* In0.125Ga0.875N/Al0.5Ga0.5N on AlN(0001): ML-HSE06 with spin–orbit coupling (remark: this method failed a lab check) valence band offset of In0.125Ga0.875N with respect to Al0.5Ga0.5N 0.7 eV
* K3SbP3ICl18(11-1) surface (P2), from the bulk band edges: ML-r2SCAN+rVV10 ionisation energy 6.6 eV
* Zn2SnSiN4(001) surface (P21), from the bulk band edges: ML-DFT-r2SCAN ionisation energy 5.8 eV
* InxGa1−xAs (x = 0.5)–AlAs1−xSbx (x = 0.375) heterointerface (substrate: Zn0.75Cd0.25Se(001)): ML-HSE06 with spin–orbit coupling (remark: this method failed a lab check) valence band offset of In0.5Ga0.5As with respect to AlAs0.625Sb0.375 0.1 eV
* GaSb(111)A/Ba2PbO4(112) junction: ML-r2SCAN+rVV10 (remark: this method failed a lab check) interface separation energy 1.9 J/m2
* In0.625Al0.375As0.875P0.125–In0.125Ga0.875As0.6875Sb0.3125 heterointerface (substrate: GaSb(001)): ML-HSE06 with spin–orbit coupling (remark: this method failed a lab check) valence band offset of In0.625Al0.375As0.875P0.125 with respect to In0.125Ga0.875As0.6875Sb0.3125 -0.5 eV
* Gd3Rh4 (R-3): ML-r2SCAN, quasi-harmonic to first order mean linear thermal expansion coefficient at 300 K from r2SCAN 11 ppm/°C
* amorphous In58Sb42 oxide: ML-r2SCAN+rVV10 (remark: a learned potential made the glass) Young's modulus (Y) 104 GPa